# ML estimates for known or invented materials (not simulated directly)

According to ML-r2SCAN, Ba3Mg3In8 in Immm has a plasma frequency of 2.99 eV.
According to ML-r²SCAN+rVV10, Sc₂Se in Cmcm, no. 63 has a plasma frequency of 2.56 eV.
At the ML-r2SCAN level, iron diboride in Cmcm, no. 63 shows a plasma frequency of 2.69 eV.
At the ML-r2SCAN level, CaNi3P3 in Pnna shows a plasma frequency of 3.08 eV.
According to ML-r2SCAN, Ga₃Al₅ in I4/mmm, no. 139 has a plasma frequency of 9.91 eV.
According to ML-r2SCAN, LaNi₃Zn₉ in C2/m, no. 12 has a plasma energy in r2SCAN of 3.94 eV.
At the ML-r2SCAN level, TiNiZr₂N₄ in Cmcm, no. 63 shows a plasma frequency of 1.91 eV.
At the ML-r2SCAN level, AgAu₆In in Amm2, no. 38 shows a plasma frequency of 7.46 eV.
According to ML-r2SCAN, Ti4Si4Ge2Ru7 in Immm has a plasma frequency of 1.73 eV.
According to ML-r2SCAN, Sr₂Pd₂Ag in P4/mbm, no. 127 has a plasma frequency of 3.57 eV.
At the ML-r2SCAN level, GaMnC in R3m, no. 160 shows a plasma frequency of 3.68 eV.
At the ML-r2SCAN level, Y₂CuPtSi₂ in Pmm2, no. 25 shows a plasma frequency of 3.77 eV.
At the ML-r2SCAN level, TiV5Rh2 in P-4m2 shows a plasma frequency of 3.64 eV.
At the ML-r2SCAN level, Pd₃InSb in P2₁/m, no. 11 shows a plasma frequency of 4.62 eV.
According to ML-r²SCAN+rVV10, YIr₂Si in P6₃/mmc, no. 194 has a plasma frequency of 3.28 eV.
At the ML-r2SCAN level, Hf₂ReC₂ in R3̄m, no. 166 shows a plasma frequency of 4.42 eV.
According to ML-r²SCAN+rVV10, PtVTe₄ in P6₃22, no. 182 has a plasma frequency of 1.92 eV.
At the ML-r2SCAN level, Mg₈Al₃InGa₄ in Pm, no. 6 shows a plasma frequency of 6.39 eV.
According to ML-r2SCAN, CrNi₆Sn in P4/mmm, no. 123 has a plasma frequency of 2.90 eV.
According to ML-r2SCAN, NbNiCoZn in F4̄3m, no. 216 has a plasma frequency of 2.13 eV.
At the ML-r2SCAN level, Sc₃Ni₃C in Fd3̄m, no. 227 shows a plasma frequency of 1.91 eV.
According to ML-r2SCAN, Sc₂Co₇ in C2/m, no. 12 has a plasma frequency of 3.46 eV.
According to ML-r2SCAN, Y₉Ga₉Ir₄Pd₃Ru₂ in I4/mmm, no. 139 has a plasma frequency of 2.66 eV.
At the ML-r2SCAN level, BaNiGa6 in Amm2 shows a plasma frequency of 4.33 eV.
At the ML-r2SCAN level, Li₆CP₂ in P2₁/c, no. 14 shows a plasma frequency of 1.72 eV.
According to ML-r²SCAN, from the Fermi surface, Sc₂Ti₃Re₁₅C₁₀ in P1̄, no. 2 has a mean plasma frequency of 2.14 eV.
According to ML-r2SCAN, Ru₂Co₃S in P6₃/mmc, no. 194 has a plasma frequency of 3.31 eV.
At the ML-r2SCAN level, Mo₄Cr₃ in I4/mmm, no. 139 shows a plasma frequency of 4.61 eV.
According to ML-r2SCAN, Fe2Si3 in P-3m1 has a plasma frequency of 4.15 eV.
According to ML-r2SCAN, ScNbCo₂ in P4/mmm, no. 123 has a plasma frequency of 3.72 eV.
According to ML-r2SCAN, Mg₁₂Ti₇Ni₅Pd₃Se₂ in Imm2, no. 44 has a plasma frequency of 1.72 eV.
According to ML-r2SCAN, DyYMn₂Fe₂Si₄ in P2₁/m, no. 11 has a plasma frequency of 1.84 eV.